# Surrogate-model predictions

compound & theory & remark & n-SBH [eV] \\
\hline
Al(110)/ML WSSe (Se side down) & ML-r²SCAN+rVV10 with HSE06 band edges & this method failed a lab check & 0.69 \\
monolayer PtTe2 on Os(0001) & ML-r²SCAN+rVV10 with HSE06 band edges & this method failed a lab check & 1.02 \\
NiSi$_{2}$(111)/ML WSe$_{2}$ & ML-r²SCAN+rVV10 with HSE06 band edges & this method failed a lab check & 0.94 \\
In(101)/ML SnSe$_{2}$ & ML-r²SCAN+rVV10 with HSE06 band edges & this method failed a lab check & 0.03 \\
ZrSiTe/ML Sb$_{2}$Te$_{3}$ & ML-r²SCAN+rVV10 with HSE06 band edges & this method failed a lab check & 0.39 \\
Ti$_{2}$CCl$_{2}$/ML α-In$_{2}$Se$_{3}$ (tetrahedral In down) & ML-r²SCAN+rVV10 with HSE06 band edges & this method failed a lab check & 0.72 \\
Pd(100)/ML α-In$_{2}$Se$_{3}$ (tetrahedral In down) & ML-r²SCAN+rVV10 with HSE06 band edges & this method failed a lab check & 0.42 \\
IrTe$_{2}$/ML PdS$_{2}$ & ML-r²SCAN+rVV10 with HSE06 band edges & this method failed a lab check & 0.95 \\
Ni(111)/ML SnSe & ML-r²SCAN+rVV10 with HSE06 band edges & this method failed a lab check & 0.59 \\
monolayer SnS2 on Cu(111) & ML-r²SCAN+rVV10 with HSE06 band edges & this method failed a lab check & 0.25 \\
monolayer MoSi2N4 on ZrN(100) & ML-r²SCAN+rVV10 with HSE06 band edges & this method failed a lab check & -0.14 \\
Mg(0001)/ML BiOCl & ML-r²SCAN+rVV10 with HSE06 band edges & this method failed a lab check & -0.46 \\
Ni(110)/ML WSe$_{2}$ & ML-r²SCAN+rVV10 with HSE06 band edges & this method failed a lab check & 0.79 \\
monolayer ZrSe2 on 1T-TaSe2 & ML-r²SCAN+rVV10 with HSE06 band edges & this method failed a lab check & 0.26 \\
monolayer MoSi2N4 on TiN(100) & ML-r²SCAN+rVV10 with HSE06 band edges & this method failed a lab check & -0.09 \\
monolayer WS2 on Mo(110) & ML-r²SCAN+rVV10 with HSE06 band edges & this method failed a lab check & 0.75 \\
monolayer Bi2Te3 on Au(111) & ML-r²SCAN+rVV10 with HSE06 band edges & this method failed a lab check & -0.60 \\
PdTe$_{2}$/ML GeSe & ML-r²SCAN+rVV10 with HSE06 band edges & this method failed a lab check & 1.30 \\
monolayer α-In2Se3 (tetrahedral In down) on Ti(11-20) & ML-r²SCAN+rVV10 with HSE06 band edges & this method failed a lab check & 0.40 \\
CoSi$_{2}$(111)/ML GeS & ML-r²SCAN+rVV10 with HSE06 band edges & this method failed a lab check & 1.29 \\
monolayer BiOI on Ca2N & ML-r²SCAN+rVV10 with HSE06 band edges & this method failed a lab check & -0.73 \\
CoSi$_{2}$(110)/ML BiOCl & ML-r²SCAN+rVV10 with HSE06 band edges & this method failed a lab check & -0.02 \\
Rh(100)/ML InSe & ML-r²SCAN+rVV10 with HSE06 band edges & this method failed a lab check & 0.70 \\
monolayer ZrS3 on NbC(100) & ML-r²SCAN+rVV10 with HSE06 band edges & this method failed a lab check & 0.01 \\